Please note that all values here are machine-learned estimates of the indicated method's results, not actual calculations or measurements. Some random noise has been added.

Q: What is the ML-predicted HSE06 neutral complex binding energy for a pair of adjacent defects in silicon comprising B on the Si sublattice and substitutional S? A: 1.5 eV.
ML-predicted HSE06 predicts the neutral-state binding energy for one Mo atom in an interstitial position in the first coordination shell of an extra S atom between lattice sites in germanium to be about 0.70 eV.
Question: For the vacancy-dopant cluster N3V in Ge (Fd-3m) with the Mn_i defect attached, what is the interstitial trapping energy (energy before capture minus energy after, neutral charge states throughout) in ML-predicted HSE06? Answer: 2.4 eV.
For the pair binding energy (energy of the isolated neutral defects minus that of the neutral pair) for one B atom in place of a host Si atom and one Ag atom in place of a host Si atom side by side in Si, the ML-predicted HSE06 value is 0.3 eV.
Modelling Si containing substitutional Y on the Si site and one Sc atom in place of a host Si atom as nearest neighbours with ML-predicted HSE06, one finds that the neutral-pair binding energy (positive when the pair is more stable than its separate neutral parts) is 2.54 eV.
In ML-predicted HSE06, the attachment energy (one extra neutral interstitial joining a neutral cluster, positive if bound) associated with the defect in germanium made by adding a single Mn interstitial to a dopant-vacancy complex of composition C4V is 3.24 eV.
The entry for SiGe (F-43m) containing the Mg-on-Si substitution and one Ta atom in place of a host Si atom as nearest neighbours records the ML-predicted HSE06 pair binding energy (neutral charge states, negative if unbound) as 1.1 eV.
